Output of a DFT surrogate for real and hypothetical materials (not simulated directly).

Q: What does ML-r2SCAN on a learned potential's paths give for Be vacancy (V_Be) diffusion in CdBeS₂ in Pmc2₁ (ion charge: 2, path: the easiest)?
A: The E_mig is 1.38 eV.

Q: What does ML-HSE06 on a learned potential's paths give for Y migration by the interstitial mechanism in YPdTi in Im-3m (path: the easiest)?
A: The E_mig is 0.47 eV.

Q: What does ML-r2SCAN on a learned potential's paths give for Sr vacancy (V_Sr) diffusion in SrSiO₃ (strontium metasilicate) in P2₁2₁2₁ (ion charge: 2, path: the easiest)?
A: The E_mig is 1.23 eV.

Task: estimate the ML-r2SCAN+rVV10 on a learned potential's paths result for diffusion of interstitial Ag in CaTbAgTe₃ in Cmcm (ion charge: 1, path: the easiest).
Answer: E_mig 0.56 eV